Machine-learning estimates, not calculations

Calculations on orthorhombic PtSi(101) grown on tetragonal CdAs2(100) with ML-estimated r2SCAN+rVV10 (remark: this method failed a lab check: work of separation) yield a separation work of 1.5 J/m2. Calculations on rhombohedral Al4C3(0001) grown on trigonal Se(10-10) with ML-estimated r2SCAN+rVV10 yield a separation work of 0.5 J/m2. Calculations on a Pb(111)/N-terminated Ti3AlN(111) stack with ML-estimated r2SCAN+rVV10 (remark: this method has passed no lab check, and failed one on pairs that react) yield an ideal work of separation (W_sep) of 1.3 J/m2. With ML-estimated r2SCAN+rVV10, we obtain for orthorhombic IrSi(101) grown on rock-salt NaH(100) (remark: this method failed a lab check: work of separation) a separation work of 1 J/m2. Calculations on bcc Mo(110) grown on monoclinic As2S3(010) with ML-estimated r2SCAN+rVV10 (remark: this method failed a lab check: work of separation) yield a separation work of 2.9 J/m2. Calculations on Td-WTe2(001) grown on hexagonal ZrNi3(10-11) with ML-estimated r2SCAN+rVV10 yield a separation work of 1.8 J/m2. Calculations on zircon-type GdVO4(100) grown on cubic Li2AgSb(110) with ML-estimated r2SCAN+rVV10 yield a separation work of 1.3 J/m2. With ML-estimated r2SCAN+rVV10, we obtain for a Ga(010)/Ta2O5(110) stack (remark: this method failed a lab check: a work of adhesion's change between two substrates) an ideal work of separation (W_sep) of 0.9 J/m2. With ML-estimated r2SCAN+rVV10, we obtain for hexagonal Ta5N6(0001) grown on cubic TmAu(110) a separation work of 2.5 J/m2. Calculations on hexagonal Tm(10-10) grown on hexagonal MnTe(10-10) with ML-estimated r2SCAN+rVV10 (remark: this method failed a lab check: work of separation) yield a separation work of 1.9 J/m2. With ML-estimated r2SCAN+rVV10, we obtain for AlB2-type YSi2(11-20) grown on cubic V3Sn(111) a separation work of 3.4 J/m2. Calculations on tetragonal FePt(100) grown on hexagonal NiAs(10-11) with ML-estimated r2SCAN+rVV10 yield a separation work of 3.5 J/m2.